These calculated values have been blurred a little, so none is exact

Q: What does approximate HSE06 give for Mn_i in the +1 charge state in SiC in F-43m (3C) (remark: At the highest saddle the closed shell isn't the lowest electronic state; If the spin changes on the way, to 4 unpaired electrons, the barrier in r2SCAN could be as low as 2.45 eV; If the spin changes on the way, to 4 unpaired electrons, the barrier in HSE06 could be as low as 2.24 eV; If the spin changes on the way, to 2 unpaired electrons, the barrier in r2SCAN in the smaller cell could be as low as 3.25 eV)?
A: The rate-limiting migration barrier (in all three dimensions) is 4.15 eV.